Estimates for ideal, clean interfaces

formula  theory  remark  result
LaS (100)/LiH (100)  estimated r2SCAN+rVV10  this method failed a lab check: work of separation  separation work 0.3 J/m²
Co(0001) on TiSi(110) (FeB structure)  estimated r2SCAN+rVV10  this method has passed no lab check, and failed one on pairs that react  ideal work of separation (W$_{sep}$) 3.5 J/m²
ZrGe$_{2}$ (021)/CsAu (110)  estimated r2SCAN+rVV10  this method failed a lab check: work of separation  separation work 0.9 J/m²
CuTe (001)/HgCdO$_{2}$ (100)  estimated r2SCAN+rVV10  this method failed a lab check: work of separation  separation work 0.4 J/m²
Mo (100)/PbSe (110)  estimated r2SCAN+rVV10  this method failed a lab check: work of separation  separation work 2.3 J/m²
W$_{2}$C (101)/Pt$_{6}$Si$_{5}$ (001)  estimated r2SCAN+rVV10  -  separation work 4.6 J/m²
RbTmO$_{2}$ (0001)/Al$_{4}$C$_{3}$ (0001)  estimated r2SCAN+rVV10  -  separation work 0.3 J/m²
Ge$_{2}$As$_{2}$Te$_{5}$ (0001)/KN$_{3}$ (100)  estimated r2SCAN+rVV10  -  separation work 0.2 J/m²
Im-3m Fe(110) on I4/mmm Mn2Au(001)  estimated r2SCAN+rVV10  -  separation work 4.1 J/m²
La$_{2}$BiO$_{2}$ (103)/WS$_{2}$ (0001)  estimated r2SCAN+rVV10  this method failed a lab check: work of separation  separation work 0.6 J/m²
monoclinic HfZrO$_{4}$ (001) [ferroelectric hafnia (100)]/CdAs$_{2}$O$_{6}$ (10$\bar{1}$2)  estimated r2SCAN+rVV10  -  separation work 1.6 J/m²
R-3m NaHF2(01-12) on R-3m RbTbSe2(10-11)  estimated r2SCAN+rVV10  -  separation work 0.4 J/m²
fcc Co (111)/CrB (010)  estimated r2SCAN+rVV10  -  separation work 5.7 J/m²
P63/mmc Zr2InN(0001) on Pnma YScO3(100)  estimated r2SCAN+rVV10  this method failed a lab check: work of separation  separation work 2.3 J/m²
YPd$_{3}$ (111)/SnSb$_{2}$Te$_{4}$ (0001)  estimated r2SCAN+rVV10  this method failed a lab check: work of separation  separation work 1.4 J/m²
Cr$_{5}$B$_{3}$ (112)/6H SiC (10$\bar{1}$0)  estimated r2SCAN+rVV10  this method failed a lab check: work of separation  separation work 3.7 J/m²